# Output of a DFT surrogate for known or invented materials (not calculations)

crystal, symmetry, functional, plasmonic quality −ε1/ε2 at 633 nm
Li8Zn2Ni2PtAu, P4/mcc, ML-DFT-r2SCAN, 0.7
La2CuIn3, Pmm2, ML-DFT-r2SCAN, 0.1
tetragonal Li2SrPbAl, I4cm, ML-DFT-r2SCAN, 0.2
monoclinic BaSn2YSb, P21/m, ML-r2SCAN+rVV10, 0.0
tetragonal BaEu2LaRh, P4/mmm, ML-DFT-r2SCAN, 0.1
tetragonal Mn2Ge5, P4/mbm, ML-DFT-r2SCAN, 0.1
monoclinic PtSnBi3, C2/m, ML-r2SCAN+rVV10, 0.2
ZnScPd4Sn2, R-3m, ML-DFT-r2SCAN, 0.1